Estimated by a model fitted to DFT

m-HfO2, Se_O-Be_Hf pair / ML-predicted HSE06 hybrid DFT (remark: shallow levels aren't counted) / (2-/0) charge transition level above the VBM 2.69 eV